A fitted model's guesses for real and hypothetical materials.

When SrCaZnSb₂ (Cmc2₁, orthorhombic) is calculated with ML-r2SCAN+SOC, the valence-band spin-splitting energy is 30.32 meV.
We ran ML-DFT-r2SCAN on LiGaB₂O₅ (Pnma, orthorhombic) and found that its vibrational frequency with the highest IR intensity is 1328 1/cm.